# Output of a DFT surrogate for possibly hypothetical materials (not first-principles results)

1. Fm-3m LiI(100) on F-43m GaN(110): ML-r2SCAN+rVV10 (remark: this method failed a lab check) work of interfacial separation 0.74 J m⁻²
2. fcc Au(111) on an orthorhombic BaTiO$_{3}$(100) substrate: ML-r2SCAN+rVV10 (remark: this method failed a lab check) work of interfacial separation 0.84 J m⁻²
3. Pmc21 AlInN2(010) [wurtzite (10-10)] on I-42d CuInSe2(101): ML-r2SCAN+rVV10 (remark: this method failed a lab check) work of interfacial separation 1.12 J m⁻²
4. tetragonal AuI(001) on a rhombohedral Al$_{2}$O$_{3}$(0001) substrate: ML-r2SCAN+rVV10 (remark: this method failed a lab check) work of interfacial separation 0.37 J m⁻²
5. Pm-3m LaB6(111) on F-43m YPtSb(100): ML-r2SCAN+rVV10 (remark: this method failed a lab check) work of interfacial separation 1.42 J m⁻²
6. TiO$_{2}$(101) [P4$_{2}$/mnm] on a rhombohedral GaF$_{3}$(10-11) substrate, coincidence cell 2: ML-r2SCAN+rVV10 (remark: this method failed a lab check) work of interfacial separation 1.84 J m⁻²
7. trigonal Sc$_{2}$C(01-11) on an orthorhombic BaPd(010) substrate: ML-r2SCAN+rVV10 (remark: this method failed a lab check) work of interfacial separation 1.02 J m⁻²
8. AuCu3-type TmIn$_{3}$(110) on a cubic Fe$_{4}$N(111) substrate: ML-r2SCAN+rVV10 (remark: this method failed a lab check) work of interfacial separation 2.87 J m⁻²
9. tetragonal Tb$_{2}$O$_{2}$Te(101) on a tetragonal ZnGa$_{2}$Se$_{4}$(100) substrate: ML-r2SCAN+rVV10 (remark: this method failed a lab check) work of interfacial separation 0.41 J m⁻²
10. Si₃N₄(101̄0) [P6₃/m]/LiCoO₂(0001) [R3̄m] stack: ML-r2SCAN+rVV10 (remark: this method failed a lab check) work of interfacial separation 2.03 J m⁻²
11. cubic ZnS(110) on a cubic BaSnO$_{3}$(110) substrate: ML-r2SCAN+rVV10 (remark: this method failed a lab check) work of interfacial separation 1.10 J m⁻²
12. monoclinic HfO$_{2}$(11-1) on a cubic LiCl(100) substrate: ML-r2SCAN+rVV10 (remark: this method failed a lab check) work of interfacial separation 0.75 J m⁻²